Estimated by a model fitted to DFT

{"formula": "P63/m Nb3Se4(10-10) on I4/mmm MoSi2(001)", "xc": "ML-r2SCAN+rVV10", "work of separation per unit area [J/m^2]": 1.9}
{"formula": "strontium(001) deposited on silicon nitride (0001) (α-silicon nitride type)", "xc": "ML-r2SCAN+rVV10", "remark": "this method failed its lab check", "interface separation energy [J/m^2]": 1.82}
{"formula": "tetragonal tungsten disilicide (001) on a tetragonal FeNi(001) substrate", "xc": "ML-r2SCAN+rVV10", "work of separation per unit area [J/m^2]": 4.03}
{"formula": "cubic Cu3Au(100) on a rhombohedral HgIn(10-14) substrate", "xc": "ML-r2SCAN+rVV10", "work of separation per unit area [J/m^2]": 2.23}
{"formula": "rhombohedral antimony(0001) on a tetragonal tin dioxide (101) substrate", "xc": "ML-r2SCAN+rVV10", "remark": "this method failed a lab check: work of separation", "work of separation per unit area [J/m^2]": 0.65}
{"formula": "Fm-3m Li2S(111) on P-31m SrSb2O6(11-20)", "xc": "ML-r2SCAN+rVV10", "work of separation per unit area [J/m^2]": 0.7}
{"formula": "Pm-3m YMg(100) on P63/mcm Nb5N6(0001)", "xc": "ML-r2SCAN+rVV10", "work of separation per unit area [J/m^2]": 2.85}
{"formula": "triclinic HZO(001) [baddeleyite (001)] on a cubic yttrium dititanate (100) substrate", "xc": "ML-r2SCAN+rVV10", "work of separation per unit area [J/m^2]": 2.06}